These calculated values have been blurred a little, so none is exact.

In the approximate DFT (r2SCAN) description of Cl on S's site next to Na on Zn's site in zinc-blende ZnS (F-43m), the lowest energy found relative to the nearest pair (charge 0, 4.47 Å apart) is about 0.52 eV.
Method: approximate DFT (r2SCAN); property: lowest energy found relative to the nearest pair (charge -1, 4.6 Å apart); structure: O on S's site next to Ta on W's site in 2H-WS2 (P63/mmc); value: 0.1 eV.
With the approximate DFT (r2SCAN) functional, the lowest energy found relative to the nearest pair (charge 0, 2.52 Å apart) for As on C's site next to B on C's site in C (Fd-3m) works out to -0.2 eV.
We report the approximate DFT (r2SCAN) lowest energy found relative to the nearest pair (charge +1, 4.22 Å apart) for an Al-for-Y substitution neighboring a F-for-O substitution in cubic yttrium(III) oxide (Ia-3) as 0.55 eV.
For reference, the approximate DFT (r2SCAN) lowest energy found relative to the nearest pair (charge 0, 3.85 Å apart) for Ge on Si's site next to Ge on Si's site in diamond cubic Si (Fd-3m) is -0.2 eV.
For the lowest energy found relative to the nearest pair (charge -3, 4.81 Å apart) for a F-for-O substitution neighboring a vacancy on the Zr sublattice in monoclinic zirconium oxide (P21/c) (remark: F_O–v_Zr can rearrange into a lower defect), the approximate DFT (r2SCAN) value is 0.7 eV.
In approximate DFT (r2SCAN), the lowest energy found relative to the nearest pair (charge +2, 4.98 Å apart) associated with a Mo-for-In substitution neighboring a N-for-O substitution in bixbyite indium sesquioxide is 1.45 eV.
For the lowest energy found relative to the nearest pair (charge 0, 5.45 Å apart) for a substitutional Sn atom neighboring a Si vacancy in diamond cubic elemental silicon (Fd-3m), the approximate DFT (r2SCAN) value is about 1.39 eV.
Going by approximate DFT (r2SCAN), the lowest energy found relative to the nearest pair (charge 0, 4.44 Å apart) for O on S's site next to O on S's site in 2H-MoS2 (P63/mmc) should be 0.23 eV.
Q: What is the approximate DFT (r2SCAN) lowest energy found relative to the nearest pair (charge +2, 3.92 Å apart) for a Zr-for-Hf substitution neighboring a vacancy on the O sublattice in baddeleyite-type hafnium dioxide? A: 0.20 eV.
Result for a C-for-O substitution neighboring a Nb-for-Zr substitution in baddeleyite (zirconium oxide), approximate DFT (r2SCAN) level, lowest energy found relative to the nearest pair (charge -1, 3.88 Å apart): about 1.0 eV.
Applied to Al on Si's site next to Te on Si's site in diamond cubic Si (Fd-3m), approximate DFT (r2SCAN) gives the lowest energy found relative to the nearest pair (charge +1, 3.85 Å apart) as about 0.70 eV.
The short answer is that the approximate DFT (r2SCAN) lowest energy found relative to the nearest pair (charge +1, 4.71 Å apart) for a substitutional P atom neighboring a substitutional Sn atom in diamond-cubic germanium (Fd-3m) is about 0.24 eV.
Here the lowest energy found relative to the nearest pair (charge -1, 5.45 Å apart) for a substitutional Sb atom neighboring a substitutional Zn atom in diamond cubic elemental silicon (Fd-3m) is given by approximate DFT (r2SCAN) as 0.81 eV.
Note that the approximate DFT (r2SCAN) lowest energy found relative to the nearest pair (charge -2, 4.55 Å apart) for La on Zr's site next to N on O's site in ZrSiO4 (I41/amd) is -0.3 eV.
Approximate DFT (r2SCAN) lowest energy found relative to the nearest pair (charge +2, 4.52 Å apart) for a substitutional As atom neighboring a substitutional As atom in diamond cubic elemental silicon (Fd-3m): about -0.48 eV.
Density functional theory with approximate DFT (r2SCAN) puts the lowest energy found relative to the nearest pair (charge +1, 3.85 Å apart) for a Ga-for-Al substitution neighboring a Si-for-Al substitution in α-aluminium oxide at 0.0 eV.
System: a Si-for-B substitution neighboring a Si-for-B substitution in c-boron nitride; functional: approximate DFT (r2SCAN); lowest energy found relative to the nearest pair (charge +2, 3.61 Å apart): about -0.2 eV.
